Learned estimates of DFT results for possibly hypothetical materials:

Task: estimate the ML model of the study of adsorption in HSE06 (starting from r2SCAN+rVV10's structures) result for a Cu$_{2}$HgSiTeS$_{3}$(010) slab [Cm, no. 8].
Answer: ΔE$_{ads}$(CO) at the HSE06 level -0.56 eV

Task: estimate the ML-RPBE result for a Ni$_{21}$Ga$_{2}$VTbB$_{9}$(110) slab [P4/mmm, no. 123].
Answer: E$_{ads}$(H) from RPBE -0.63 eV

Task: estimate the ML-RPBE result for a Zr$_{2}$CeN(010) slab [Cmc2$_{1}$, no. 36].
Answer: E$_{ads}$(N) from RPBE -2.14 eV

Q: What does ML-DFT-r2SCAN give for a Ga$_{2}$Pt$_{2}$La(100) slab [P4/nmm, no. 129]?
A: The H adsorption energy (r2SCAN) is -0.50 eV.

Task: estimate the ML-RPBE result for a Sc$_{6}$AsS$_{3}$(001) slab [C2/m, no. 12].
Answer: E$_{ads}$(O) from RPBE -3.41 eV

Q: What does ML-RPBE give for a CsC$_{7}$Bi$_{3}$(10-10) slab [P-3m1, no. 164]?
A: The E$_{ads}$(N) from RPBE is 1.21 eV.

Q: What does ML-RPBE give for a VZnSiO$_{5}$(001) slab [P-1, no. 2]?
A: The E$_{ads}$(H) from RPBE is -0.51 eV.

Q: What does ML-DFT-r2SCAN give for an In$_{2}$Zn$_{2}$Sr(110) slab [I4/mmm, no. 139]?
A: The CO adsorption energy using the regularized-restored SCAN (r²SCAN) functional is -0.61 eV.